Estimated by a model fitted to DFT

Within ML-r2SCAN+rVV10, rhombohedral BiFeO3(11-20) covered by cubic SrF2(110) is found to have an interfacial work of separation of 1.03 J/m^2. hexagonal YbSi2(11-20) covered by orthorhombic YSi(001) was studied in ML-r2SCAN+rVV10, where its interfacial work of separation equals 1.56 J/m^2.